# Machine-learning estimates for materials that may not exist (not calculations)

ML-r2SCAN run on Ca2Pt3O8 (R-3m) finished: modulus of elasticity in shear = 47.5 GPa
ML-r²SCAN+rVV10 run on Th7Sc3Pt7Cu3Pb7Sn3 (R3m) finished: modulus of elasticity in shear = 47.2 GPa
ML-r2SCAN run on Ca3Mg2CdAg6Sb6 (#6) finished: modulus of elasticity in shear = 21.9 GPa
ML-r2SCAN run on HfWSnC (P-3m1) finished: modulus of elasticity in shear = 86 GPa
ML-r2SCAN run on LaSr5Zn6 (#65) finished: modulus of elasticity in shear = 20.5 GPa
ML-r2SCAN run on AsTeSe (#6) finished: modulus of elasticity in shear = 8.5 GPa
ML-PBEsol run on La3Co (P63/mcm) finished: modulus of elasticity in shear = 11.9 GPa
ML-r²SCAN+rVV10 run on Zn4CdMo3O10 (P-4m2) finished: modulus of elasticity in shear = 47.9 GPa
ML-r²SCAN+U run on Zn2As2O7 (#12) finished: modulus of elasticity in shear = 43.6 GPa
ML-r2SCAN run on La2Ni4GaSb3 (P-4m2) finished: modulus of elasticity in shear = 46.6 GPa
ML-r²SCAN+rVV10 run on Lu5Au2Te2 (#64) finished: modulus of elasticity in shear = 28.5 GPa
ML-r2SCAN run on Ni32Si15C (#6) finished: modulus of elasticity in shear = 77 GPa